compound & symmetry & case & method & remark & IP [eV] \\
\hline
OsSbSe & P2_1/c, #14 & (10-1) slab & ML-r²SCAN & - & 4.84 \\
thallium gallium fluoride (Tl2GaF5) & Cmcm, #63 & (001) slab & ML-r²SCAN+rVV10 & - & 6.68 \\
CsFeO(O2) & P2_1/c, #14 & (100) slab & ML-r²SCAN+U & - & 4.57 \\
Nd3Cd3P3SeO2 & R3m, #160 & (01-18) slab & ML-r²SCAN+rVV10 & 4f levels left out & 4.37 \\
Ca3Sn2 & P43212 & (102) surface & ML-r²SCAN+rVV10 & - & 3.09 \\
V2W3O14 & Pmmn & (012) surface & ML-r²SCAN+U & - & 8.37 \\
Cs2Zr7CI18 & R-3, #148 & (0001) slab & ML-r²SCAN+rVV10 & - & 4.12 \\
magnesium niobium oxide (MgNb2O6) & C2/m, #12 & (201) slab & ML-r²SCAN & - & 7.90 \\
barium osmium molybdenum oxide (Ba2OsMoO6) & P2_1/c, #14 & (11-2) slab & ML-r²SCAN & - & 3.77 \\
Na3LiAg2Bi2 intermetallic & C2/m, #12 & (001) slab & ML-r²SCAN & - & 3.21 \\
MnFe3(PO4)4 & Pc, #7 & (111) slab & ML-r²SCAN+U & - & 7.64 \\
Sr2PbSiO6 & Fm-3m, #225 & (311) slab & ML-r²SCAN & - & 5.21 \\
NaBeAs3O9 & P2_12_12_1, #19 & (010) slab & ML-r²SCAN+rVV10 & - & 8.20 \\
Ba5Ti2S2O13 & Cmcm, #63 & (010) slab & ML-r²SCAN & - & 3.65 \\
strontium niobium vanadium oxide (SrNbVO6) & P-31c, #163 & (10-12) slab & ML-r²SCAN & - & 6.96 \\
sodium rhodium oxide (NaRhO2) & P3_121, #152 & (0001) slab & ML-r²SCAN & - & 2.22 \\
potassium holmium beryllium fluoride (KHoBeF6) & P2_1/m, #11 & (10-1) slab & ML-r²SCAN & 4f levels left out & 8.66 \\
PrNdMo2N6 & Pc & (010) surface & ML-r²SCAN & 4f levels left out & 5.22 \\
cubic antiperovskite Sr3AsN & - & (110) slab & ML-r²SCAN+rVV10 & - & 1.79 \\
vanadium titanium oxide (V2TiO4) & Pbam, #55 & (111) slab & ML-r²SCAN & - & 3.18 \\
HfZnCdS4 & R3 & (3-1-21) surface & ML-r²SCAN & - & 6.38 \\
lanthanum vanadium oxide (LaVO4) & I4_1/a, #88 & (001) slab & ML-r²SCAN & - & 7.14 \\
ZnBe2Se3 & Imm2 & (100) surface & ML-r²SCAN & - & 6.19 \\
Si5Ge14C4 & C2/m & (010) surface & ML-r²SCAN & - & 4.89 \\
Zr4Tl4Fe3CoS12 & C2/c & (11-3) surface & ML-r²SCAN+D4 & - & 4.39 \\
barium praseodymium silver sulfide (BaPrAgS3) & Pnma, #62 & (101) slab & ML-r²SCAN+rVV10 & 4f levels left out & 5.14 \\
hafnium tin telluride (HfSn6Te8) & R-3, #148 & (01-12) slab & ML-r²SCAN+rVV10 & - & 4.86 \\
Na3Ga4CrO9 & C2/c & (010) surface & ML-r²SCAN+rVV10 & - & 4.58 \\
Ti2TeS6 & C2/m, #12 & (001) slab & ML-r²SCAN+rVV10 & - & 5.99 \\
cesium yttrium oxide (CsYO2) & P6_3/mmc, #194 & (0001) slab & ML-r²SCAN & - & 1.82 \\
Ag2SiTeSe2 & Imm2 & (100) surface & ML-r²SCAN+rVV10 & - & 5.40 \\
scandium tungsten oxide (Sc2WO6) & P4_2/mnm, #136 & (110) slab & ML-r²SCAN & - & 7.41 \\